Please note that all values here are machine-learned estimates of the indicated method's results, not actual calculations or measurements. Some random noise has been added.

The relaxed separation work (lower of the values for leaving the impurity on the film or on the substrate) that ML-estimated r2SCAN+rVV10 assigns to a film of Os(0001) on B-terminated ScB2(0001) with S at a dose of 3.3e14 cm^-2 at the interface (remark: this method has passed no lab check, and failed one on pairs that react) is 1.9 J m-2.
The ML-estimated r2SCAN functional places the best-site segregation energy for a substitutional Sn atom at the Mo/Si(001) interface (remark: an idealized interface) at -0.4 eV.
Result for Cu(111) bonded to SrF2(110) with 3.2e14 Cr atoms per square centimetre in between (remark: not checked against measurements), ML-estimated r2SCAN level, relaxed adhesion energy (work per area to split the interface, minimized over which surface keeps the impurity): about 0.76 J m-2.
Within ML-estimated r2SCAN+rVV10, the interfacial work of separation (both surfaces relaxed, impurity retained by the one that binds it more strongly) for NiAl(110) bonded to HfSi2(101) with 4.0 atoms of P per square nanometre in between (remark: this method has passed no lab check, and failed one on pairs that react) comes to about 2.4 J m-2.
Property: interfacial work of separation; system: a film of AgMg(110) on ScB2(10-11) with Cr at a coverage of 1/3 ML at the interface (remark: not checked against measurements); ML-estimated r2SCAN value: 2.06 J m-2.
For a silicon–zinc defect pair (Si_{Mo}–Zn_{i}) in 2H-MoS2 (#194), ML-estimated HSE06 gives the binding energy (neutral pair from neutral constituents, positive = bound) as 1.50 eV.
